Formula; Theory; Result
In0.6875Al0.3125P/Zn0.375Cd0.625S0.3125Se0.6875 on Ge(110); ML-HSE06 with spin–orbit coupling; estimated energy gap of In₀.₆₈₇₅Al₀.₃₁₂₅P 2.0 eV
CdS₀.₁₈₇₅Te₀.₈₁₂₅/In₀.₈₇₅Al₀.₁₂₅Sb heterostructure, pseudomorphic on Cd₀.₆₂₅Mg₀.₃₇₅Te(110); ML-HSE06 with spin–orbit coupling; estimated energy gap of CdS₀.₁₈₇₅Te₀.₈₁₂₅ 1.1 eV
Al₀.₆₈₇₅Ga₀.₃₁₂₅As/MgS heterostructure, pseudomorphic on GaAs(110); ML-HSE06 with spin–orbit coupling; estimated energy gap of Al₀.₆₈₇₅Ga₀.₃₁₂₅As 2.0 eV
ZnS₀.₈₇₅Te₀.₁₂₅/Zn₀.₅₆₂₅Mg₀.₄₃₇₅S heterostructure, pseudomorphic on Si(110); ML-HSE06 with spin–orbit coupling; estimated energy gap of ZnS₀.₈₇₅Te₀.₁₂₅ 2.4 eV
In0.125Ga0.875P/Si0.125Ge0.875 on GaP(110); ML-HSE06 with spin–orbit coupling; estimated energy gap of In₀.₁₂₅Ga₀.₈₇₅P 1.9 eV
GaAs₀.₀₆₂₅P₀.₉₃₇₅/GaP heterostructure, pseudomorphic on GaAs(001); ML-HSE06 with spin–orbit coupling; estimated energy gap of GaAs₀.₀₆₂₅P₀.₉₃₇₅ 1.5 eV
AlAs₀.₄₃₇₅P₀.₅₆₂₅/ZnS₀.₄₃₇₅Se₀.₅₆₂₅ heterostructure, pseudomorphic on Al₀.₅Ga₀.₅P(001); ML-HSE06 with spin–orbit coupling; estimated energy gap of AlAs₀.₄₃₇₅P₀.₅₆₂₅ 1.9 eV
In0.625Al0.1875Ga0.1875P/Al0.625Ga0.375As on InP(001); ML-HSE06 with spin–orbit coupling; estimated energy gap of In₀.₆₂₅Al₀.₁₈₇₅Ga₀.₁₈₇₅P 1.6 eV
Al₀.₂₅Ga₀.₇₅Sb/In₀.₂₅Al₀.₇₅Sb heterostructure, pseudomorphic on GaSb(001); ML-HSE06 with spin–orbit coupling; estimated energy gap of Al₀.₂₅Ga₀.₇₅Sb 0.9 eV
CdS/CdS0.625Se0.375 on GaAs(001); ML-HSE06 with spin–orbit coupling; estimated energy gap of CdS 2.0 eV
Si₀.₈₁₂₅Ge₀.₁₂₅Sn₀.₀₆₂₅/Ge₀.₉₀₆₂₅Bi₀.₀₉₃₇₅ heterostructure, pseudomorphic on Si₀.₆₈₇₅Ge₀.₃₁₂₅(001); ML-HSE06 with spin–orbit coupling; estimated energy gap of Si₀.₈₁₂₅Ge₀.₁₂₅Sn₀.₀₆₂₅ 0.9 eV
In₀.₆₈₇₅Ga₀.₃₁₂₅As₀.₆₈₇₅Sb₀.₃₁₂₅/Al₀.₄₃₇₅Ga₀.₅₆₂₅Sb heterostructure, pseudomorphic on GaSb(001); ML-HSE06 with spin–orbit coupling; estimated energy gap of In₀.₆₈₇₅Ga₀.₃₁₂₅As₀.₆₈₇₅Sb₀.₃₁₂₅ 0.14 eV
MgS₀.₅₆₂₅Se₀.₄₃₇₅/ZnSe₀.₅Te₀.₅ heterostructure, pseudomorphic on GaAs(110); ML-HSE06 with spin–orbit coupling; estimated energy gap of MgS₀.₅₆₂₅Se₀.₄₃₇₅ 3.8 eV
In₀.₇₅Al₀.₂₅As/In₀.₈₇₅Al₀.₁₂₅P heterostructure, pseudomorphic on InP(001); ML-HSE06 with spin–orbit coupling; estimated energy gap of In₀.₇₅Al₀.₂₅As 0.9 eV
GaAs₀.₅Sb₀.₅/Al₀.₁₂₅Ga₀.₈₇₅As₀.₁₈₇₅Sb₀.₈₁₂₅ heterostructure, pseudomorphic on In₀.₆₂₅Al₀.₃₇₅As(001); ML-HSE06 with spin–orbit coupling; estimated energy gap of GaAs₀.₅Sb₀.₅ 0.6 eV
Al0.3125Ga0.6875As0.5P0.5/In0.5Ga0.5P on GaAs(001); ML-HSE06 with spin–orbit coupling; estimated energy gap of Al₀.₃₁₂₅Ga₀.₆₈₇₅As₀.₅P₀.₅ 1.8 eV
AlSb/In0.625Al0.375As0.875P0.125 on GaAs(001); ML-HSE06 with spin–orbit coupling; estimated energy gap of AlSb 0.7 eV
AlAs₀.₅₆₂₅P₀.₄₃₇₅/Al₀.₁₂₅Ga₀.₈₇₅As₀.₂₅P₀.₇₅ heterostructure, pseudomorphic on GaAs(001); ML-HSE06 with spin–orbit coupling; estimated energy gap of AlAs₀.₅₆₂₅P₀.₄₃₇₅ 1.9 eV
Cd₀.₅₆₂₅Mg₀.₄₃₇₅S₀.₅Se₀.₅/InP heterostructure, pseudomorphic on InP(001); ML-HSE06 with spin–orbit coupling; estimated energy gap of Cd₀.₅₆₂₅Mg₀.₄₃₇₅S₀.₅Se₀.₅ 2.5 eV
Al₀.₃₁₂₅Ga₀.₆₈₇₅As/In₀.₅₆₂₅Al₀.₄₃₇₅P heterostructure, pseudomorphic on GaAs(001); ML-HSE06 with spin–orbit coupling; estimated energy gap of Al₀.₃₁₂₅Ga₀.₆₈₇₅As 1.7 eV
GaAs0.3125Sb0.6875/In0.125Al0.875As on GaAs(001); ML-HSE06 with spin–orbit coupling; estimated energy gap of GaAs₀.₃₁₂₅Sb₀.₆₈₇₅ 0.6 eV
AlAs/In₀.₀₆₂₅Al₀.₉₃₇₅P₀.₅₆₂₅Sb₀.₄₃₇₅ heterostructure, pseudomorphic on GaAs(001); ML-HSE06 with spin–orbit coupling; estimated energy gap of AlAs 2.0 eV
GaSb/Cd₀.₈₁₂₅Mg₀.₁₈₇₅Se heterostructure, pseudomorphic on InP(001); ML-HSE06 with spin–orbit coupling; estimated energy gap of GaSb 0.7 eV
In0.0625Ga0.9375As0.6875P0.3125/AlAs on InP(110); ML-HSE06 with spin–orbit coupling; estimated energy gap of In₀.₀₆₂₅Ga₀.₉₃₇₅As₀.₆₈₇₅P₀.₃₁₂₅ 0.6 eV